{"formula": "In0.5625Al0.3125Ga0.125P/GaP1−xSbx (x = 0.5) heterostructure (substrate: GaAs(001))", "xc": "ML-HSE06+SOC", "remark": "this method failed a lab check", "VBO (first layer − the second layer) [eV]": -1.01}
{"formula": "MgxZn1−xO (x = 0.25)/AlxGa1−xN (x = 0.4375) heterostructure (substrate: Al0.1875Ga0.8125N(10−10))", "xc": "ML-HSE06+SOC", "remark": "this method failed a lab check", "VBO (first layer − the second layer) [eV]": 0.19}